# Machine-learning estimates for materials that may not exist (not calculations)

Formula; Space group; System; Functional; Remark; Result
In0.8125Al0.1875As0.5625P0.4375/ZnSe0.6875Te0.3125 on Si0.75Ge0.25(001); -; -; ML-HSE06 with spin–orbit coupling; this method failed a lab check; conduction band discontinuity ΔEc (positive if higher in ZnSe0.6875Te0.3125) 0.35 eV
Bi2Rb4O5; Pnna, No. 52; (101) surface plane, from the bulk band edges; ML-HSE; -; VBM depth below vacuum 4.31 eV
MgSiAsP; P1, No. 1; (11-2) surface plane, from the bulk band edges; ML-r²SCAN; -; VBM depth below vacuum 5.53 eV
C5H8N12O5; P-1, No. 2; -; ML-r²SCAN+rVV10; -; effective mass of holes 10.9 m0
Ra5Sb3BrF2; P31m, No. 157; diffusion of interstitial F, ion charge: -1, path: the easiest; ML-r²SCAN+rVV10 on a learned potential's paths; -; Em 0.66 eV
VYO3; Pnma, No. 62; Y vacancy hopping, ion charge: 3, path: the easiest; ML-r²SCAN+U on a learned potential's paths; -; Em 2.76 eV
Ir3YAc5; Cm, No. 8; (001) surface plane; ML-r²SCAN; -; E_surf 0.51 J/m^2
amorphous P73Zr27 oxide; -; -; ML-r²SCAN+rVV10; a learned potential made the glass; ρ 3.16 g/cm³
melt-quenched amorphous SiTeTiON (18 at.% Si, 10.8 at.% Te, 7.2 at.% Ti, 48 at.% O and 16 at.% N); -; -; ML-r²SCAN+rVV10; a learned potential made the glass; ρ 3.76 g/cm³
Mn3Y2Te3O18; R-3c, No. 167; (0001) surface plane; ML-r²SCAN; -; E_surf 1.16 J/m^2
monolayer ZrS2 on Tl(10-10); -; -; ML-r²SCAN+rVV10; -; unrelaxed work of separation W_sep 0.56 J/m^2
K3SbSeS3; Cmc21, No. 36; -; ML-r²SCAN+rVV10; -; lattice contribution to the thermal conductivity at 300 K (directional average, single isotope per element, r2SCAN + BTE) 0.45 W m-1 K-1
SnHgCs2S4; P-1, No. 2; -; ML-r²SCAN+rVV10; -; elastic shear modulus 7.6 GPa
SnAlMo3Nb3; P-3m1, No. 164; -; ML-r²SCAN; -; electrical resistivity at 300 K 54 uOhm cm
Ca (110) on a NdCd (110) substrate; -; -; ML-r²SCAN+rVV10; this method failed a lab check; separation work 1.37 J/m^2
interface of In0.125Ga0.875As with Al0.375Ga0.625As, pseudomorphic on GaAs(110); -; -; ML-HSE06 with spin–orbit coupling; this method failed a lab check; conduction band discontinuity ΔEc (positive if higher in Al0.375Ga0.625As) 0.42 eV